Machine-learning estimates, not calculations

At the ML-HSE06 level, $\mathrm{F_{i}}$-$\mathrm{Y_{In}}$ in bixbyite In$_2$O$_3$ (Ia-3, #206) (remark: shallow levels aren't counted) shows a transition level above valence band (+1/0) of 0.16 eV.
According to ML-estimated HSE06, La on Zr's site next to interstitial Ni in monoclinic ZrO2 (P21/c) has a binding energy (positive if they attract) (Fermi level at mid-gap) of 0.47 eV.
At the estimated HSE06 level, migration of the Si interstitial in fluorite-type CaF$_2$ (Fm-3m, #225) (neutral charge state) shows a migration barrier of 0.81 eV.
According to ML-HSE06, $\mathrm{Zr_{Al}}$-$\mathrm{Li_{Al}}$ in alpha-Al$_2$O$_3$ has a binding energy (positive if they attract) (Fermi level at mid-gap) of 1.32 eV.
According to ML-HSE06, sodium incorporated on the scandium sublattice next to yttrium incorporated on the scandium sublattice in cubic scandium(III) oxide has a binding energy (positive if they attract) (Na_Sc(-2) + Y_Sc(0) → Na_Sc–Y_Sc(-2)) of 0.09 eV.
According to ML-HSE06, $\mathrm{N_{i}}$-$\mathrm{P_{N}}$ in AlN (remark: shallow levels aren't counted) has a transition level below conduction band (+3/+2) of 4.34 eV.
At the estimated r2SCAN level, diffusion of the $\mathrm{Nb_{C}}$-$\mathrm{V_{C}}$ complex in rock salt TiC (Fm-3m, #225) shows a migration barrier of 4.84 eV.
According to ML-estimated HSE06, N migration by the vacancy mechanism in YF3 (Pnma) (orthorhombic, on F's site, paired with a vacancy of F, charge -3) has a migration barrier of 1.94 eV.
At the surrogate r2SCAN level, diffusion of the $\mathrm{S_{Se}}$-$\mathrm{V_{Se}}$ complex in ZnSe (2- charge state) shows a migration barrier of 2.46 eV.
According to ML-estimated HSE06, $\mathrm{Re_{Si}}$-$\mathrm{Nb_{Si}}$ in α-quartz SiO$_2$ (P3$_2$21, #154) (remark: shallow levels aren't counted) has a transition level above valence band (-1/-2) of 7.11 eV.
According to surrogate HSE06, $\mathrm{Si_{i}}$-$\mathrm{Ti_{Si}}$ in beta-Si$_3$N$_4$ (P6$_3$/m, #176) (remark: shallow levels aren't counted) has a transition level above valence band (+2/+1) of 1.99 eV.
At the ML-estimated r2SCAN level, Ru migration by the interstitial mechanism in BAs (F-43m) (zinc-blende, charge +1) shows a migration barrier of 1.85 eV.
At the ML-predicted HSE06 level, $\mathrm{H_{i}}$-$\mathrm{I_{O}}$ in hafnon (HfSiO$_4$) shows a binding energy (positive if they attract) (between neutral defects) of 3.83 eV.
According to ML-predicted r2SCAN, migration of the W interstitial in Si (1+ charge state) has a migration barrier of 1.7 eV.
According to ML-HSE06, $\mathrm{Sr_{Al}}$-$\mathrm{C_{As}}$ in AlAs (remark: shallow levels aren't counted) has a transition level below conduction band (0/-1) of 1.49 eV.
According to ML-estimated HSE06, $\mathrm{Na_{i}}$-$\mathrm{Ge_{La}}$ in hexagonal La$_2$O$_3$ has a binding energy (positive if they attract) (Ge_La(-3) + Na_i(+1) → Ge_La–Na_i(-2)) of 1 eV.
According to ML-HSE06, $\mathrm{Si_{Hf}}$-$\mathrm{Sc_{Hf}}$ in monoclinic HfO$_2$ (P2$_1$/c, #14) has a binding energy (positive if they attract) (Fermi level at mid-gap) of 0.25 eV.
At the ML-estimated HSE06 level, $\mathrm{Cl_{P}}$-$\mathrm{B_{In}}$ in InP shows a binding energy (positive if they attract) (B_In(0) + Cl_P(0) → B_In–Cl_P(0)) of 0.52 eV.
At the ML-HSE06 level, C on Ga's site next to Cd on Ga's site in zinc-blende GaP (F-43m) (remark: shallow levels aren't counted) shows a transition level above valence band (-1/-2) of 2 eV.
At the ML-predicted HSE06 level, $\mathrm{Mo_{Si}}$-$\mathrm{Mn_{Si}}$ in zircon (ZrSiO$_4$) shows a binding energy (positive if they attract) (Mn_Si(-2) + Mo_Si(0) → Mn_Si–Mo_Si(-2)) of 0.35 eV.
At the surrogate r2SCAN level, Ni migration by the interstitial mechanism in SiGe (F-43m) (ordered zinc-blende, charge +1) shows a migration barrier of 0.31 eV.
At the surrogate HSE06 level, $\mathrm{Cu_{i}}$-$\mathrm{V_{S}}$ in 2H-MoS$_2$ (P6$_3$/mmc, #194) (remark: shallow levels aren't counted) shows a transition level above valence band (0/-1) of 0.81 eV.
According to ML-estimated r2SCAN, diffusion of the $\mathrm{Co_{N}}$-$\mathrm{V_{N}}$ complex in WC-type TaN (P-6m2, #187) has a migration barrier of 4.76 eV.
According to ML-predicted HSE06, a vanadium interstitial neighboring the Ga vacancy in GaAs (remark: shallow levels aren't counted) has a transition level below conduction band (-1/-2) of 0.2 eV.
According to surrogate HSE06, $\mathrm{Ti_{Zr}}$-$\mathrm{In_{Hf}}$ in monoclinic HfZrO$_4$ (Pc, #7) (chemically ordered alloy) (remark: shallow levels aren't counted) has a transition level below conduction band (-2/-3) of 0.28 eV.
According to ML-HSE06, $\mathrm{Si_{Ga}}$-$\mathrm{Cu_{Ga}}$ in GaN has a binding energy (positive if they attract) (Cu_Ga(0) + Si_Ga(+1) → Cu_Ga–Si_Ga(+1)) of 0.21 eV.
At the surrogate r2SCAN level, Ta migration by the vacancy mechanism in SiC (F-43m) (3C, on Si's site, paired with a vacancy of Si, charge +2) shows a migration barrier of 5.65 eV.
According to ML-HSE06, diffusion of the $\mathrm{Be_{Y}}$-$\mathrm{V_{Y}}$ complex in rhombohedral YOF (R-3m, #166) (4- charge state) has a migration barrier of 2.32 eV.
At the ML-predicted r2SCAN level, migration of the Ti interstitial in cuprite Cu$_2$O (Pn-3m, #224) (4+ charge state) shows a migration barrier of 0.87 eV.
At the ML-predicted HSE06 level, $\mathrm{Si_{O}}$-$\mathrm{In_{Sn}}$ in alpha-SnO (P4/nmm, #129) shows a binding energy (positive if they attract) (In_Sn(-1) + Si_O(+4) + h⁺ → In_Sn–Si_O(+4)) of 1.63 eV.
According to estimated r2SCAN, diffusion of the $\mathrm{P_{Ta}}$-$\mathrm{V_{Ta}}$ complex in bcc Ta (Im-3m, #229) has a migration barrier of 1.23 eV.
At the ML-predicted HSE06 level, Be on In's site next to P on Zn's site in InGaZnO4 (P2/m) (an ordered alloy) (remark: shallow levels aren't counted) shows a transition level above valence band (+2/0) of 2.62 eV.